None of the values below was calculated or measured; each is a machine-learned estimate of what the named method would yield. Some random noise has been added.

[ML-predicted r2SCAN] The solute segregation energy (energy with the dopant at its preferred interface site less that with it in the semiconductor) for In on the Si sublattice located at the Si(110)/Al (fcc) boundary (remark: an idealized interface) is -1.1 eV.
If you need the binding energy (cost of moving the two defects far apart, all species neutral) for a single S interstitial paired with an extra Li atom between lattice sites at nearest-neighbour distance in Ge, ML-predicted HSE06 gives about 1.0 eV.
Density functional theory with ML-predicted HSE06 puts the pair stabilization energy (energy saved by combining two neutral defects into a neutral complex) for a complex of As substituting for O and substitutional Ag on the Cu site at nearest-neighbour separation in cuprite Cu2O at about -0.2 eV.
ML-predicted HSE06 pair binding strength (energy by which the neutral pair lies below its separate neutral constituents) for a single Co atom replacing Te adjacent to a single O adatom in monolayer MoTe2: 1.8 eV.
Q: What is the ML-predicted HSE06 complex binding energy (sum of the two neutral formation energies minus that of the neutral pair) for one N atom in place of a host Ge atom directly beside a substitutional Ni atom in germanium? A: about 1.34 eV.
As for the Rh(001)/In2O3(110) (bixbyite structure) boundary decorated with C at 9.0 atoms per nm² (remark: not checked against measurements), the separation energy per unit area (after relaxation, impurity kept on the side that minimizes the energy) with ML-predicted r2SCAN comes out at 1.3 J/m2.
